# Predictions of a model fitted to DFT for known or invented materials (not simulated directly)

Calculations on the YPtZn(21-30) surface [P-62m, #189] with an ML model of the study of adsorption in HSE06 (starting from r²SCAN's structures) yield a H adsorption energy (HSE06) of -0.5 eV.